Machine-learning estimates, not calculations

{"formula": "VNi3(001) [I4/mmm]/TaSe3(10-2) [P21/m]", "xc": "ML-estimated r2SCAN+rVV10", "work of separation W_sep [J/m²]": 2.42}
{"formula": "I4/mcm Ta5Si3(110) on Fd-3m MgCu2(110)", "xc": "ML-estimated r2SCAN+rVV10", "work of separation W_sep [J/m²]": 3.78}
{"formula": "Pm-3m YbHg(110) on Fm-3m ScB12(110)", "xc": "ML-estimated r2SCAN+rVV10", "work of separation W_sep [J/m²]": 2.88}
{"formula": "P6/mmm MgB2(10-11) on Fm-3m Co2FeAl(100)", "xc": "ML-estimated r2SCAN+rVV10", "work of separation W_sep [J/m²]": 4.23}